Learned estimates of DFT results for materials that may not exist (not calculations)

Calculations on Hf3ZrPd8Au6 in P-3m1 with ML-r2SCAN yield a shear modulus of 51 GPa. Calculations on Nb4Ga12CuPd3F4 in P21/c with ML-r2SCAN yield a shear modulus of 49 GPa. Calculations on the cobalt copper germanide CoCuGe in C2/m, #12 with ML-r2SCAN yield a shear modulus of 57 GPa. Calculations on NaSb2F7 in P21/c, #14 with ML-r2SCAN+rVV10 yield a shear modulus of 13.1 GPa. With ML-r2SCAN+rVV10, we obtain for C8H14N4S in P-1, #2 a shear modulus of 5.3 GPa. Calculations on ScRhPdGa in P-3 with ML-r2SCAN yield a shear modulus of 41.1 GPa. With ML-r2SCAN, we obtain for Sr7Os4O19 in C2/m a shear modulus of 54 GPa. Calculations on sodium magnesium hydride (NaMgH3) in P63/mmc, #194 with ML-r2SCAN+rVV10 yield a shear modulus of 25.9 GPa. With ML-r2SCAN, we obtain for Li4CuTeO6 in C2 a shear modulus of 57 GPa. With ML-r2SCAN, we obtain for the thallium strontium chromium oxide Tl2SrCr2O8 in R-3m, #166 a shear modulus of 12.9 GPa. Calculations on the Mg-Ag-Zn compound Mg6Ag3Zn in P21/m, #11 with ML-r2SCAN yield a shear modulus of 26.7 GPa. With ML-PBEsol, we obtain for In5C3 in P2 a shear modulus of 29.9 GPa. With ML-r2SCAN, we obtain for the scandium gold silicide Sc2AuSi3 in P-3, #147 a shear modulus of 56 GPa. Calculations on the lanthanum copper palladium silicide La2CuPd6Si4 in R-3m, #166 with ML-r2SCAN yield a shear modulus of 38.9 GPa. With ML-r2SCAN, we obtain for the lanthanum bismuth copper sulfide La2BiCuS5 in Pnma, #62 a shear modulus of 31.7 GPa. Calculations on SrY5Ga2BiP8 in P21/c, #14 with ML-r2SCAN yield a shear modulus of 48.3 GPa. Calculations on the Sc-Mg compound ScMg8 in I4/mmm, #139 with ML-r2SCAN yield a shear modulus of 19.6 GPa. With ML-r2SCAN, we obtain for the zirconium aluminum silicide Zr16AlSi7 in I422, #97 a shear modulus of 81 GPa. Calculations on La2SiO5 in I4/m with ML-r2SCAN yield a shear modulus of 50 GPa. Calculations on TlRuF6 in R-3m with ML-r2SCAN yield a shear modulus of 8.5 GPa. With ML-r2SCAN, we obtain for Rh6AlTe in P4/mmm a shear modulus of 97 GPa. With ML-r2SCAN, we obtain for KTa12C8Se8 in P63/mmc, #194 a shear modulus of 32.5 GPa. With ML-r2SCAN, we obtain for AlSbTeSe3 in P-1, #2 a shear modulus of 7.1 GPa. With ML-r2SCAN+U+rVV10, we obtain for CaMn3Fe2Sb2O12 in Pn-3, #201 a shear modulus of 83 GPa. Calculations on Ni6Se2S3O in Pmc21, #26 with ML-r2SCAN yield a shear modulus of 31.5 GPa. With ML-r2SCAN+rVV10, we obtain for BrCl7O16F8 in Cm, #8 a shear modulus of 5.1 GPa. Calculations on MnGa16Co3Cu3Ni8Rh in R-3m, #166 with ML-PBEsol yield a shear modulus of 54 GPa. With ML-r2SCAN+rVV10, we obtain for Cs3TaTi2Ni3S9 in C2/m, #12 a shear modulus of 21.7 GPa. With ML-r2SCAN, we obtain for CsTm6InTeS10 in Cc, #9 a shear modulus of 21.7 GPa. With ML-r2SCAN, we obtain for the zirconium titanium nitride Zr2TiN4 in Fd-3m, #227 a shear modulus of 112 GPa. Calculations on the calcium chromium oxide Ca3CrO6 in R-3, #148 with ML-r2SCAN yield a shear modulus of 44.4 GPa. Calculations on the Mg-Pd-Al compound MgPdAl2 in Pnma, #62 with ML-r2SCAN yield a shear modulus of 42.4 GPa.